# Predictions of a model fitted to DFT for materials that may not exist (not first-principles results)

With ML-r²SCAN+rVV10 with HSE06 band edges, we obtain for a lithium telluride (111) (Fm-3m)/rubidium auride (110) (Pm-3m) junction a valence band discontinuity ΔEv (positive if higher in Li2Te) of -1.20 eV.
With ML-r²SCAN+rVV10 with HSE06 band edges, we obtain for a sodium hydride (100) (Fm-3m)/germanium dioxide (10-11) (P3_121) junction a valence band discontinuity ΔEv (positive if higher in NaH) of 2.70 eV.
With ML-r²SCAN+rVV10 with HSE06 band edges, we obtain for Pbam PbZrO3(100) on R-3m Bi2Te3(0001) a valence band discontinuity ΔEv (positive if higher in PbZrO3) of -0.34 eV.
Calculations on a zirconium diselenide (0001) (P-3m1)/indium phosphide (110) (F-43m) junction with ML-r²SCAN+rVV10 with HSE06 band edges yield a valence band discontinuity ΔEv (positive if higher in ZrSe2) of -0.17 eV.